* amorphous Zr88In12 oxynitride with 62% N: ML-r2SCAN with HSE06's shift (remark: a learned potential made the glass; this method failed a lab check) predicted optical gap E<sub>opt</sub> from Tauc extrapolation 2.72 eV
* glassy Si<sub>19.3</sub>Mg<sub>11.9</sub>Y<sub>6.2</sub>B<sub>1.2</sub>O<sub>61.5</sub>: ML-r2SCAN with HSE06's shift (remark: a learned potential made the glass; this method failed a lab check) predicted optical gap E<sub>opt</sub> from Tauc extrapolation 6.33 eV
* glassy AlInTe (atomic ratio Al:In:Te = 14:14:72): ML-r2SCAN with HSE06's shift (remark: a learned potential made the glass; this method failed a lab check) predicted optical gap E<sub>opt</sub> from Tauc extrapolation 0.87 eV
* amorphous Si38Sb15Te47: ML-r2SCAN with HSE06's shift (remark: a learned potential made the glass; this method failed a lab check) predicted optical gap E<sub>opt</sub> from Tauc extrapolation 0.91 eV
* glassy Si–Al–Hf–O–N (14.5 at.% Si, 12.7 at.% Al, 9 at.% Hf, 59.3 at.% O and 4.5 at.% N): ML-r2SCAN with HSE06's shift (remark: a learned potential made the glass; this method failed a lab check) predicted optical gap E<sub>opt</sub> from Tauc extrapolation 5.42 eV
* glassy B<sub>20.2</sub>Mg<sub>18.1</sub>Ta<sub>3.8</sub>O<sub>57.9</sub>: ML-r2SCAN with HSE06's shift (remark: a learned potential made the glass; this method failed a lab check) predicted optical gap E<sub>opt</sub> from Tauc extrapolation 5.70 eV
* glassy Si<sub>17.6</sub>Hf<sub>9.7</sub>Lu<sub>7.3</sub>O<sub>65.5</sub>: ML-r2SCAN with HSE06's shift (remark: a learned potential made the glass; this method failed a lab check) predicted optical gap E<sub>opt</sub> from Tauc extrapolation 6.09 eV
* glassy Ti<sub>19</sub>Sn<sub>14.3</sub>O<sub>66.7</sub>: ML-r2SCAN with HSE06's shift (remark: a learned potential made the glass; this method failed a lab check) predicted optical gap E<sub>opt</sub> from Tauc extrapolation 3.81 eV
* glassy Si<sub>21.2</sub>P<sub>7.8</sub>Al<sub>3.6</sub>O<sub>67.4</sub>: ML-r2SCAN with HSE06's shift (remark: a learned potential made the glass; this method failed a lab check) predicted optical gap E<sub>opt</sub> from Tauc extrapolation 7.58 eV
* amorphous Hf84Ta16 oxide: ML-r2SCAN with HSE06's shift (remark: a learned potential made the glass; this method failed a lab check) predicted optical gap E<sub>opt</sub> from Tauc extrapolation 5.04 eV
* glassy TaSrS (atomic ratio Ta:Sr:S = 62:9:29): ML-r2SCAN with HSE06's shift (remark: a learned potential made the glass; this method failed a lab check) predicted optical gap E<sub>opt</sub> from Tauc extrapolation 2.73 eV
* amorphous W42Sb13Te29Se16: ML-r2SCAN with HSE06's shift (remark: a learned potential made the glass; this method failed a lab check) predicted optical gap E<sub>opt</sub> from Tauc extrapolation 1.54 eV
* glassy Ta<sub>20.6</sub>Bi<sub>7.3</sub>Al<sub>3.8</sub>O<sub>68.3</sub>: ML-r2SCAN with HSE06's shift (remark: a learned potential made the glass; this method failed a lab check) predicted optical gap E<sub>opt</sub> from Tauc extrapolation 4.40 eV
* glassy Hf–La–O–N (37.7 at.% Hf, 3.7 at.% La, 14.1 at.% O and 44.6 at.% N): ML-r2SCAN with HSE06's shift (remark: a learned potential made the glass; this method failed a lab check) predicted optical gap E<sub>opt</sub> from Tauc extrapolation 2.86 eV
* glassy GeSbTeS (atomic ratio Ge:Sb:Te:S = 40:10:29:21): ML-r2SCAN with HSE06's shift (remark: a learned potential made the glass; this method failed a lab check) predicted optical gap E<sub>opt</sub> from Tauc extrapolation 0.53 eV
* glassy Hf–Al–O–N (23.4 at.% Hf, 15 at.% Al, 46.2 at.% O and 15.4 at.% N): ML-r2SCAN with HSE06's shift (remark: a learned potential made the glass; this method failed a lab check) predicted optical gap E<sub>opt</sub> from Tauc extrapolation 4.04 eV
* glassy Hf–Nb–Ba–O–N (16.9 at.% Hf, 11.4 at.% Nb, 6.2 at.% Ba, 59.6 at.% O and 5.9 at.% N): ML-r2SCAN with HSE06's shift (remark: a learned potential made the glass; this method failed a lab check) predicted optical gap E<sub>opt</sub> from Tauc extrapolation 3.97 eV
* glassy Sn<sub>13.6</sub>In<sub>11.8</sub>Zr<sub>7.9</sub>Al<sub>2.5</sub>O<sub>64.3</sub>: ML-r2SCAN with HSE06's shift (remark: a learned potential made the glass; this method failed a lab check) predicted optical gap E<sub>opt</sub> from Tauc extrapolation 3.07 eV
* amorphous P38Ta35Ge15Hf12 oxide: ML-r2SCAN with HSE06's shift (remark: a learned potential made the glass; this method failed a lab check) predicted optical gap E<sub>opt</sub> from Tauc extrapolation 5.06 eV
* amorphous Nb76Te14Ta7Zn3 oxide: ML-r2SCAN with HSE06's shift (remark: a learned potential made the glass; this method failed a lab check) predicted optical gap E<sub>opt</sub> from Tauc extrapolation 3.99 eV
* glassy Nb–Na–Ge–O–N (18.8 at.% Nb, 12.7 at.% Na, 9.4 at.% Ge, 32.5 at.% O and 26.6 at.% N): ML-r2SCAN with HSE06's shift (remark: a learned potential made the glass; this method failed a lab check) predicted optical gap E<sub>opt</sub> from Tauc extrapolation 3.14 eV
* glassy Hf<sub>23.8</sub>W<sub>7.1</sub>O<sub>69</sub>: ML-r2SCAN with HSE06's shift (remark: a learned potential made the glass; this method failed a lab check) predicted optical gap E<sub>opt</sub> from Tauc extrapolation 4.16 eV
* amorphous Hf67Si25Al8 oxynitride with 45% N: ML-r2SCAN with HSE06's shift (remark: a learned potential made the glass; this method failed a lab check) predicted optical gap E<sub>opt</sub> from Tauc extrapolation 3.69 eV
* glassy GeSiTeSe (atomic ratio Ge:Si:Te:Se = 20:21:22:37): ML-r2SCAN with HSE06's shift (remark: a learned potential made the glass; this method failed a lab check) predicted optical gap E<sub>opt</sub> from Tauc extrapolation 1.24 eV